Surrogate-model predictions for materials that may not exist

monoclinic Si2OS3 (Cm), O-site P / ML-DFT-HSE06 (remark: further charges may be stable) / (0/-1) charge transition level above the VBM: 2.6 eV
orthorhombic Sn3In3Gd2 (Pmmm) / ML-r2SCAN+rVV10 / plasma frequency ω_p: 5.5 eV
C2/c SrGeO3(10-1) on R-3m PdCoO2(01-15) / ML-r2SCAN+rVV10 (remark: this method failed a lab check) / ideal work of separation (W_sep): 1.3 J/m²
tetragonal Ni3GaBe2Zr (I4/mcm) / ML-r2SCAN, quasi-harmonic to first order / r2SCAN-calculated average linear thermal expansivity at room temperature: 11 ppm/K